Estimates, from a fitted model

# ML-estimated band gap [electron volts]; ML-estimated static dielectric constant; ML-estimated formation enthalpy [eV atom⁻¹]; ML-estimated highest phonon frequency [cm-1]; ML-estimated mean atomic volume [Å³]
Cs2SnI4.72Cl1.28 (space group Fm-3m, #225) 1.6 7.7 -1.2 218 41.6
SnS0.78Se0.22 1.0 32.0 -0.51 269 24.9
barium cadmium antimonide BaCdSb2 0.21 21.2 -0.70 153 31.8
strontium calcium ruthenium oxide Sr1.8Ca0.2RuO4 0.58 17.5 -2.4 703 13.53
As4HgIn4S 0.35 16.8 -0.29 294 27.4
Sr0.72Eu1.28GeSe4 1.9 11.5 -1.5 263 28.1
Hf0.74Ta0.5N0.5O1.26 1.2 18.3 -2.7 732 11.85
thallium cadmium bromide Tl4CdBr6 3.1 21.8 -0.9 131 31.9
BrI5PbRb2 1.8 11.8 -1.1 153 43.1
europium yttrium oxide EuY3O6 4.0 14.4 -3.9 641 14.94
EuMo2NaO18P5 2.1 7.3 -2.5 1203 13.11
Al3B3Ca5F10O9 8.3 8.8 -3.6 1246 11.11
MoSe16Sn7 (space group P-6m2, #187) 1.0 22.4 -0.40 268 25.7
Na0.6Li1.4CN2 4.7 5.9 -0.62 2000 12.42
Ba2O11S2V2 2.3 9.7 -2.5 1197 14.07
F2O3SiSr2 7.0 9.3 -3.7 1003 14.27